Predictions of a model fitted to DFT.

When TlV2O6 (Cm) is calculated with ML-r²SCAN+U and HSE06, the ε(0) is 23.0.

When Ag3ScGeO5 (Cmcm) is calculated with ML-HSE06, the ε(0) is 11.3.

When BiReO5 (P212121) is calculated with ML-r²SCAN and HSE06, the ε(0) is 12.0.

We ran ML-r²SCAN+rVV10 on NiIn2O4 (Pnma) and found that its ε(0) is 13.4.

We ran ML-r2SCAN on Mg3GeO4H2 (Pnma) and found that its ε(0) is 7.0.

We ran ML-r²SCAN and r²SCAN+rVV10 on Ca2As2S5 (P21/c) and found that its ε(0) is 12.2.

When SrGaH5 (P21) is calculated with ML-r2SCAN, the ε(0) is 9.8.

We ran ML-r²SCAN and r²SCAN+rVV10 on BiInTe3 (Pnma) and found that its ε(0) is 28.4.

When Al4GeS4 (Pa-3) is calculated with ML-HSEsol, the ε(0) is 8.3.

We ran ML-r²SCAN and r²SCAN+rVV10 on Mg3C2O5(OH)4 (P31m) and found that its ε(0) is 5.12.

When InPdAu3F14 (C2/m) is calculated with ML-r²SCAN and HSE06, the ε(0) is 5.01.

We ran ML-r²SCAN+U and HSE06 on Lu2NiO5 (P21/c) and found that its ε(0) is 16.4.

When LaTiSbO6 (Cc) is calculated with ML-r2SCAN, the ε(0) is 20.0.

We ran ML-r2SCAN on LaNiO3 (P21/c) and found that its ε(0) is 29.4.

When Mg3TiTe2F6 (C2) is calculated with ML-r2SCAN, the ε(0) is 12.7.

We ran ML-r²SCAN and r²SCAN+rVV10 on MgHg4Te3W6Se14 (P21/c) and found that its ε(0) is 12.8.

When Fr6Cs3In3Sb2P4 (Pnma) is calculated with ML-r²SCAN and r²SCAN+rVV10, the ε(0) is 12.1.

We ran ML-r²SCAN and HSE06 on SrPbF6 (R-3) and found that its ε(0) is 5.88.

When NaAl3CdCu2Te7 (Cm) is calculated with ML-r2SCAN, the ε(0) is 10.0.

We ran ML-r2SCAN on HfTa8Pt8AuAl9 (P31m) and found that its ε(0) is 21.8.

We ran ML-r2SCAN on Ho3SbO6 (Cmc21) and found that its ε(0) is 17.6.

We ran ML-r²SCAN and r²SCAN+rVV10 on TlBaF5 (P212121) and found that its ε(0) is 10.9.

When Ag6ZnS4 (P63mc) is calculated with ML-r2SCAN, the ε(0) is 14.9.

When Ca5Y2Ta4N12 (I41) is calculated with ML-r2SCAN, the ε(0) is 52.1.